Approximate values from a learned model for known or invented materials (not calculations).

Compound  Space group  Case  Theory  Result
Sr8Rh2C  C2/m  -  ML-r2SCAN+rVV10  perceptual lightness L* 73.7
orthorhombic UO2At  No. 63  -  ML-r2SCAN+rVV10 shifted to the HSE06 gap  limiting efficiency of a 0.5-micrometre-thick solar cell based on the direct absorption spectrum 23.7 %
tetragonal AgScGeTe4  No. 82  -  ML-r2SCAN+rVV10 and r2SCAN  maximum polar LO phonon wavenumber 259 cm-1
orthorhombic La5N4F  No. 71  -  ML-r2SCAN  hyperbolic spectral bandwidth Δ(ħω) 0.000 eV
monoclinic Cs3Gd(BH4)6  No. 14  -  ML-HSE06  birefringence δ 0.009
hexagonal Na3Ta2Nb6VN12  No. 189  neutral N vacancy  ML-r2SCAN  total magnetic moment difference (cell with one vacancy minus perfect cell) 0.014 Bohr magnetons
tetragonal Hf6Mg12In3Ge2Bi3P4  No. 123  -  ML-r2SCAN  elastic constant C13 37 GPa
tetragonal UAs2Pd2C  No. 139  -  ML-r2SCAN  imaginary part of the relative permittivity at 633 nm 18.5
orthorhombic Ca2AgP  No. 38  -  ML-r2SCAN  minimum unscreened plasma energy over polarizations 0.77 eV
BaTa6CuAg6  Cmcm  -  ML-r2SCAN  ε2^inter(1.25 eV) 30.6
orthorhombic Ba2MnCSe2  No. 62  -  ML-r2SCAN+rVV10  gap to the next-higher conduction band in the same spin channel 0.02 eV
tetragonal Ba2MgGa3Al4  No. 115  -  ML-r2SCAN  bulk modulus 51 GPa
monoclinic SrGe3Se4  No. 6  -  ML-r2SCAN+rVV10  CB1–CB2 separation 0.40 eV
hexagonal Se9Si5  No. 176  -  ML-r2SCAN shifted to the HSE06 gap  long-wavelength refractive index 2.41
trigonal CsAu11Ga20  No. 164  -  ML-r2SCAN+rVV10  crystal binding energy relative to isolated atoms 3.42 eV per atom
monoclinic Ba12Sr4La4Mg15Al5Sn4  No. 10  -  ML-r2SCAN  atomization energy per atom with SOC 2.59 eV per atom